Note: every value here is a machine-learned estimate of the named method's result; none was calculated or measured. Some random noise has been added.

Estimated defect-pair binding energy (all species neutral, positive for attraction) for Pd on a host lattice site adjacent to C occupying one Si site in silicon (surrogate HSE06): 0.7 eV.
Surrogate r2SCAN best-site segregation energy (interface minus semiconductor interior) for the H interstitial at the interface that Si(111) forms with Rh2Si (Co2Si type) (remark: an idealized interface): -0.5 eV.
Question: For a vacancy whose nearest neighbours include two Mg and two P in silicon, what is the full dissociation energy (cost of separating the cluster into a vacancy and individual dopants, all neutral) in surrogate HSE06? Answer: about 7.13 eV.
Entry for the centre in InP resulting from the capture of an interstitial Sc atom by the P monovacancy: surrogate HSE06 pair dissociation energy (energy needed to split the neutral pair into isolated neutral defects) = about 1.6 eV.
Surrogate r2SCAN puts the work of adhesion (energy per area to part the interface into relaxed surfaces, leaving the impurity where the energy is lower) for an interface holding Cl at an areal density of 5.1 nm^-2 between TiAl(101) and HfO2(111) (baddeleyite structure) (remark: not checked against measurements) at 0.0 J/m².
Method: surrogate r2SCAN+rVV10; property: relaxed adhesion energy (work per area to split the interface, minimized over which surface keeps the impurity); structure: Sn(100) bonded to HfN(001) (rock salt structure) with 6.2 Cl atoms per square nanometre in between (remark: this method has passed no lab check, and failed one on pairs that react); value: about 0.38 J/m².
The surrogate HSE06 value of the total binding energy for the dopant-decorated vacancy Ga2Zn2V in Ge (Fd-3m) (remark: all defects neutral) is 3.2 eV.
With exchange and correlation described by surrogate HSE06, the binding energy for one Cd atom in place of a host In atom and one vanadium atom in an interstitial position in adjacent positions in the InGaZnO4 lattice (remark: all defects neutral) is 3.90 eV.
The surrogate HSE06 functional places the defect binding energy (pair and separate parts all uncharged, positive means bound) for a complex of Zr at a site normally held by Si and interstitial Al at nearest-neighbour separation in SiGe, ordered as zinc blende (the real alloy is random) at 2.7 eV.
Our surrogate HSE06 estimate of the neutral-pair binding energy for Br substituting for Ge paired with the H_i defect at nearest-neighbour distance in SiGe, ordered as zinc blende (the real alloy is random) is 2.1 eV.
We consider an extra Na atom between lattice sites at the Hf5Si3/Si(111) interface (remark: an idealized interface), for which the surrogate r2SCAN best-site segregation energy is -0.5 eV.
In surrogate HSE06, the interstitial binding energy (relative to the existing neutral cluster and a distant neutral interstitial, positive if bound) associated with a monovacancy with four Te substituted in its first shell in Si (Fd-3m) with an interstitial Al atom attached is about -0.4 eV.
The defect binding energy (pair and separate parts all uncharged, positive means bound) that surrogate HSE06 assigns to the 1NN complex of S at a site normally held by Si with Se at a site normally held by Si in Si is 1.92 eV.
The table lists the surrogate HSE06 defect binding energy (pair and separate parts all uncharged, positive means bound) for Ta on a host lattice site adjacent to the Mn_i defect in silicon as 2.00 eV.
Property: relaxed work of separation (cost per unit area of detaching the film, with the impurity on the more favourable face); system: an overlayer of Cd(0001) on Al-ended Ti2AlN(0001) (211 MAX structure) with 7.5e14 atoms/cm² of Cl at the buried interface (remark: not checked against measurements); surrogate r2SCAN value: about 0.1 J/m².
The work of separation (relaxed separated slabs minus the joined interface, per unit area, with the impurity on its preferred side) that surrogate r2SCAN assigns to a layer of Ag(111) on a substrate of rutile-type OsO2(101) with 5.1 atoms/nm² of Al sandwiched between them (remark: not checked against measurements) is about 0.8 J/m².
The entry for Ga(010) on rutile-type MgF2(110) with F at 8.4 atoms per nm² trapped beneath the film (remark: this method failed a lab check: a work of adhesion's change between two substrates) records the surrogate r2SCAN+rVV10 impurity-modified work of separation as 0.86 J/m2.
